1. SrRuO5 (P-1, triclinic): ML-r2SCAN+U compression modulus 44 GPa
2. CaYb3Cd2Bi2Sb2 (P2/m, monoclinic): ML-r2SCAN meta-GGA compression modulus 44 GPa
3. Ca3SrZn4 (Pmm2): ML-r2SCAN meta-GGA compression modulus 31 GPa
4. ScTiNbSnC11 (P4/mmm): ML-r2SCAN meta-GGA compression modulus 129 GPa